These calculated values have been blurred a little, so none is exact

hafnon (HfSiO4), vacancy on the Hf sublattice as a nearest neighbour of the O vacancy
functional: approximate HSE06
remark: v_Hf(-4) may not be converged
stabilization energy of the pair in v_Hf(-4) + v_O(+1) → v_Hf–v_O(-3): 2.29 eV